Estimates from a network trained on simulations for real and hypothetical materials (not simulated directly)

ML-r²SCAN gives WCoNi2 (I-4m2) a luminous transmittance of a 10 nm thick film of 10.3 %.
ML-r²SCAN predicts that Al2InSn3 (P4/mmm) has a luminous transmittance of a 10 nm thick film of 10.1 %.
ML-r²SCAN gives Zr16Al2Zn3In6Co4 (Cmmm) a luminous transmittance of a 10 nm thick film of 20.1 %.
ML-r²SCAN predicts that Hf2CrIr (Fm-3m) has a luminous transmittance of a 10 nm thick film of 20.8 %.
ML-r²SCAN gives Y3Hf4Al21Mo4 (P-6m2) a luminous transmittance of a 10 nm thick film of 18.5 %.
ML-r²SCAN gives Hf5TaP4 (C2/m) a luminous transmittance of a 10 nm thick film of 24.3 %.
ML-r²SCAN predicts that MgMnNb4InAu (P4/mmm) has a luminous transmittance of a 10 nm thick film of 19.9 %.
ML-r²SCAN gives Sc6Fe2Ag2Pd5Au4 (C222) a luminous transmittance of a 10 nm thick film of 30.4 %.